MnSn<sub>2</sub>Br<sub>6</sub> [C2/m, #12] by ML-r²SCAN+U+rVV10 => electron effective mass 0.58 electron masses
CaCr<sub>2</sub>S<sub>4</sub> [Imma, #74] by ML-r²SCAN => electron effective mass 0.77 electron masses
C6H5O3PSn [Cc] by ML-r²SCAN+rVV10 => electron effective mass 3.2 electron masses
NdCrOSeS [C2/m, #12] by ML-HSE06 with spin-orbit coupling where it matters, over all directions => electron effective mass 0.75 electron masses
Cr(BrH<sub>3</sub>)<sub>4</sub>(OH)Cl<sub>2</sub>·2H<sub>2</sub>O [P-1, #2] by ML-r²SCAN+U+rVV10 => electron effective mass 16.3 electron masses
Cs<sub>3</sub>KBi<sub>2</sub>Pb<sub>2</sub> [Pm, #6] by ML-r²SCAN => electron effective mass 0.52 electron masses
Lu3Po2TeBr3 [Cmcm] by ML-r²SCAN+rVV10 => electron effective mass 0.57 electron masses
CsIrH4 [Imm2] by ML-r²SCAN => electron effective mass 0.91 electron masses
C<sub>7</sub>H<sub>3</sub>IN<sub>4</sub> [P2<sub>1</sub>/c, #14] by ML-r²SCAN+rVV10 => electron effective mass 5.4 electron masses
CsPdIO<sub>6</sub> [P312, #149] by ML-r²SCAN => electron effective mass 3.6 electron masses
C16H24Br4N2Zn [P1] by ML-r²SCAN+rVV10 => electron effective mass 7.2 electron masses
cadmium aluminum selenide [I-4, #82] by ML-r²SCAN+rVV10 => electron effective mass 0.220 electron masses